Surrogate-model predictions

Q: What does surrogate r2SCAN+rVV10 give for BaZrO3 (110)/AgLaOS (102)?
A: The ideal work of separation is 1.03 J/m^2.

Task: estimate the surrogate r2SCAN+rVV10 result for ZrC (100)/TiSi (210).
Answer: ideal work of separation 2.04 J/m^2

Task: estimate the surrogate r2SCAN+rVV10 result for TbTe (100)/SrMg (100).
Answer: ideal work of separation 1.03 J/m^2

Task: estimate the surrogate r2SCAN+rVV10 result for IrGe (001)/Hf (0001).
Answer: ideal work of separation 4.43 J/m^2

Q: What does surrogate r2SCAN+rVV10 give for Y(0001) on TiSi(210) (FeB structure) (remark: this method has passed no lab check, and failed one on pairs that react)?
A: The ideal work of separation is 2.55 J/m^2.

Task: estimate the surrogate r2SCAN+rVV10 result for Pm-3m SrMg(100) on Fm-3m Ag(111).
Answer: ideal work of separation 1.71 J/m^2

Task: estimate the surrogate r2SCAN+rVV10 result for CsCuO (100)/InBO3 (10-11).
Answer: ideal work of separation 1.29 J/m^2

Q: What does surrogate r2SCAN+rVV10 give for TiGe2 (111)/Ge (100) (remark: this method failed a lab check: work of separation)?
A: The ideal work of separation is 1.58 J/m^2.